# Properties predicted by machine learning for possibly hypothetical materials (not calculations)

formula & space group & method & elastic anisotropy index Aᵁ \\
\hline
MnPd4Ga3 & Pmmm & ML-r²SCAN & 4.0 \\
CaHF & #129 & ML-r²SCAN & 0.196 \\
Au$_{5}$GeS$_{4}$ & #139 & ML-r²SCAN & 3.9 \\
Y2AlGa4Ge2 & I4/mmm & ML-r²SCAN & 0.62 \\